- ThTl$_2$BaCl$_8$ (space group Pmmm): ML-r2SCAN+rVV10 m$_e$* 9.2 m₀
- Co$_5$Y$_3$La$_2$Se$_{15}$ (space group C2/m): ML-r²SCAN m$_e$* 1.06 m₀
- NaCu$_2$S$_2$O$_{10}$H$_2$ (space group C2/m): ML-r²SCAN m$_e$* 9.3 m₀
- UErO$_4$Cl (space group C2/m): ML-r²SCAN m$_e$* 11.8 m₀